Surrogate-model predictions

estimated HSE06 hybrid DFT gives the complex formed by lutetium at the hafnium position and nickel in an interstitial position in ferroelectric orthorhombic hafnium(IV) oxide (remark: shallow levels aren't counted) a transition level above valence band (-2/-3) of 5.51 eV.

ML-predicted HSE06 hybrid DFT predicts that the complex formed by carbon at the oxygen position and tungsten at the zirconium position in monoclinic zirconium(IV) oxide (remark: shallow levels aren't counted) has a transition level above valence band (+6/+4) of 2.24 eV.